ML estimates for real and hypothetical materials (not calculations)

Crystal  Symmetry  Method  Electron effective mass m* [m0]
triclinic C16H18Br2Cl2NiO2S4  P-1  ML-r2SCAN+rVV10  9